## monolayer α-In2Se3 (octahedral In down) on Mo(100)
ML-r2SCAN+rVV10 with HSE06 band edges results
remark: this method failed a lab check
Schottky barrier to the conduction band: 0.1 eV

## amorphous 78SiO$_2$-22Sc$_2$O$_3$ (mol%)
ML-r²SCAN results
remark: a learned potential made the glass
energy of formation (E$_{form}$): -3.2 eV atom⁻¹

## NbIr$_3$(111)/Cu$_2$SiS$_3$(010)
ML-r2SCAN+rVV10 with HSE06 band edges results
remark: this method failed a lab check
Schottky barrier to the conduction band: 1.3 eV

## Ba$_2$CuO$_2$I (space group P2$_1$/m), (10$\bar{3}$) face
ML-RPBE results
RPBE ΔE$_{ads}$(*H): 0.3 eV

## HfFe$_2$HgN (space group C2), (10$\bar{1}$) face
ML-r²SCAN results
E$_{vac}$ − E$_F$: 4.1 eV

## Y$_3$InTe$_6$ (space group Cmc2$_1$)
ML-r²SCAN results
high-frequency relative permittivity: 9

## cubic C(110) on top of rhombohedral LaAlO$_3$(10$\bar{1}$4)
ML-r2SCAN+rVV10 results
remark: this method failed a lab check
work of interfacial separation: 1.9 J m-2

## amorphous 81.2HfO$_2$-17.3TiO$_2$-1.5Al$_2$O$_3$ (mol%)
ML-r2SCAN+rVV10 results
remark: a learned potential made the glass
material density: 8.5 g cm⁻³

## Th$_2$Sr$_3$ (space group P4/mbm)
ML-r²SCAN results
heat of formation: 0.2 eV atom⁻¹

## SrFeSn(PO4)3 (space group R3c)
ML-r2SCAN+U and HSE06 results
static dielectric constant ε$_0$: 9

## CaLa2O4 (space group I-42d)
ML-r²SCAN results
static dielectric constant ε$_0$: 34

## Co$_{74}$B$_{16}$Zr$_{10}$ glass
ML-r²SCAN results
remark: a learned potential made the glass; the modulus is about 15% above a fully relaxed glass's
modulus of elasticity: 160 GPa

## Ba$_4$SrFeTa$_2$Ga$_{12}$ (space group C2/m)
ML-r2SCAN+U results
estimated energy band gap: 0.0 eV

## La$_2$ThSe$_5$ (space group Pnma), thorium-on-selenium antisite defect, under the most favorable growth conditions for the defect
ML-r2SCAN+rVV10 with HSE06 band edges results
remark: further charges may be stable
defect formation energy at mid-gap: 2.2 eV

## CdGa2Se4 (space group R-3m), Cd on Ga's site
ML-HSE results
remark: further charges may be stable
acceptor ionization energy (0/−): 0.2 eV

## Pd12Sn3Ge (space group P4/mmm)
ML-r²SCAN results
heat of formation: -0.5 eV atom⁻¹